Estimates from a network trained on simulations (not simulated directly).

ML-r2SCAN meta-GGA gives TlNpSiO6 in C2 a net moment of 0.052 μB/atom.